formula & space group & case & functional & remark & result \\
\hline
CaSr₂Cu₉ & R3̄m, No. 166 & - & ML-DFT-r2SCAN & - & interband ε2 (1.5 eV) 15 \\
Cs₂GaF₅ & P2₁/c, No. 14 & - & ML-DFT-HSE06 & - & estimated least direct gap 8.1 eV \\
AGGS & I4̄, No. 82 & Ge-site Sb (Sb_Ge), in the growth that favours it most & ML-r²SCAN with HSE06 band edges & further charges may be stable & formation energy with Fermi level at valence band top (charge 0) 1.1 eV \\
Ta₁₂RuGe₃ & Pmmm, No. 47 & - & ML-DFT-r2SCAN & - & absorption of a small sphere in water (400 to 700 nm) 11 μm²/μm³ \\
YMg₂Hf₂Zn₂ & R3̄m, No. 166 & - & ML-DFT-r2SCAN & - & colour CIELAB (L*) 80 \\
Y₃IrO₇ & P2₁/m, No. 11 & - & ML-DFT-r2SCAN & - & estimated least direct gap 0.5 eV \\
Y₂Hf₃Si₄ & P2₁/c, No. 14 & - & ML-DFT-r2SCAN & - & Young's modulus 198 GPa \\
GeTaO₄ & I4₁md, No. 109 & - & ML-r²SCAN+U & - & highest phonon frequency 846 cm-1 \\
KNb4Br11 & Pmma & - & ML-r²SCAN+rVV10 & - & distance to the next valence band 0.06 eV \\
Ag₃SiH₇ & P4̄b2, No. 117 & - & ML-DFT-HSE06 & - & estimated band gap with spin-orbit coupling 2.2 eV \\
SrDy₂PdO₅ & P1, No. 1 & - & ML-DFT-HSE06 & - & reflectance below the gap 0.13 \\
Ta₂MoAu & P4/mmm, No. 123 & - & ML-DFT-r2SCAN & - & mean field temperature 95 K \\